Estimates, from a fitted model

# ML-estimated band gap energy [eV]; ML-estimated thermal conductivity κ [W/(cm K)]; ML-estimated high-frequency dielectric constant
BiSrSe₃, 0.71, 0.0066, 13.5
La2GeSeO4, 2.9, 0.0251, 4.79
Al₁.₉₉Ga₀.₀₁Hg₅Te₈, 0.9, 0.0069, 10.3
K3TlSn3Se8, 1.8, 0.0052, 5.8
Zn0.89Mn0.11Se (F-43m), 2.8, 0.0429, 6.1
YBi₂Br₀.₂Cl₀.₈O₄, 2.5, 0.0170, 5.2
Sn₂BiKS₆, 1.6, 0.0080, 7.2
tetragonal ScBSbBrO₄ (P4/mmm, tetragonal), 3.3, 0.0238, 3.98
RbLaGeS4, 3.4, 0.0105, 4.78
In₂K₂SiSe₆, 2.5, 0.0077, 4.97
Ga3Te2.23Se0.77, 1.5, 0.054, 8.4
Cu₃TiTe₄Se, 0.59, 0.0182, 10.9
SnRb₂IBr₅, 2.2, 0.00475, 3.43
DyCsRb₂Br₆, 5.1, 0.0052, 2.72
BaLa₁.₈Sc₀.₂Ti₃O₁₀, 3.4, 0.0150, 5.00
RbLi₂B₃Cl₁₂, 7.1, 0.0094, 2.54
CoCrO₃, 1.3, 0.054, 6.9
CdAg₅PH₄C₆N, 2.4, 0.0153, 4.68
Li6In6Si3Sn2S22, 3.3, 0.0169, 4.83
Cs4AsPd2Cl11, 1.8, 0.0055, 3.48
Li₁.₄Cs₀.₆PdS₂, 1.6, 0.0156, 5.6
SiAg2HgTe4, 0.9, 0.00498, 10.3
VHoN₄, 1.4, 0.083, 9.3
AlKS₂, 4.5, 0.0234, 3.63